A fitted model's guesses for materials that may not exist (not first-principles results)

Sr3Rh7Zn2 (space group R-3m) / ML-r2SCAN / energy of formation -0.35 eV/atom
Mg3TiCuIr18O47 (space group Pm) / ML-r²SCAN+U / bulk modulus 180 GPa
Cu2CrSiS4 (space group I-42m) / ML-HSE06 with spin–orbit coupling / mean electron mass 1.47 m_e
NaTa0.25Nb0.75O3/LaAl0.5Sc0.5O3 heterostructure grown on KTa0.5Nb0.5O3(001) / an ML model of a dielectric-dependent hybrid with spin–orbit coupling (remark: this method failed a lab check) / electron barrier from the first layer into the second 2.92 eV
AgBe2GaSe4 (space group I-42m), La on Ag's site / ML-HSE06 (remark: further charges may be stable) / transition level above valence band (+1/0) 2.06 eV
ordered SrTa4.5Nb1.5O16 (space group I-4m2), vacancy on the O sublattice / ML-r²SCAN with HSE06 band edges (remark: further charges may be stable) / transition level above valence band (0/-1) 3.64 eV
MoFeN (space group Pna2_1) / ML-r2SCAN / energy of formation -0.23 eV/atom
Al0.6875Ga0.3125N/In0.25Al0.75N heterostructure grown on AlN(0001) / ML-HSE06 with spin–orbit coupling (remark: this method failed a lab check) / electron barrier from the first layer into the second -0.93 eV